Machine-learning estimates, not calculations

With ML-estimated HSE06, we obtain for a nearest-neighbor pair of interstitial H and Ti in place of one Hf atom in polar orthorhombic HfO2 (Pca21) (remark: shallow levels aren't counted) a transition level above valence band (+1/0) of 3.44 eV.